Machine-learning estimates, not calculations

Q: What does ML-r²SCAN+rVV10 give for cubic cesium hexafluorogermanate (111) with a cubic HfW₂(111) overlayer (remark: this method failed a lab check: work of separation)?
A: The work of separation is 0.96 J/m².